Mg5TeSe4 [R-3m, no. 166], (01-15) face, from the bulk band edges by ML-r²SCAN => IP 4.3 eV
HoRbS2 [P-1, no. 2] by ML-r2SCAN and r2SCAN+rVV10 => electronic contribution to the dielectric constant 4.5